# Values estimated by a neural network for known or invented materials

ML-r²SCAN+rVV10 run on In2Nb2Ba3K18Br36 [#2] finished: hole mass = 19.3 m_e
ML-r²SCAN+rVV10 run on Cd5AgCl12 [#12] finished: hole mass = 5.4 m_e
ML-DFT (r2SCAN) run on In3MgThN5 [#33] finished: hole mass = 2.15 m_e
ML-DFT (r2SCAN) run on BaPtV2O8 [P-3m1] finished: hole mass = 2.42 m_e